Estimates, from a fitted model

For each compound: ML-estimated band gap [electron-volts]; ML-estimated melting point [kelvins]
Gd0.7Dy1.3TeO2: 2.19, 2169
Bi4Sb4H3BrO10: 2.63, 888
LiZn(BI4)3: 3.31, 487
InO0.04N0.96: 0.95, 1637
calcium barium zinc nitride (CaBaZnN2): 1.75, 1407
LaZnSiSbO3: 1.54, 1558
SrYb0.1Sm1.9Ti3O10: 3.38, 2001
K0.8Ag1.2SeO4: 3.14, 795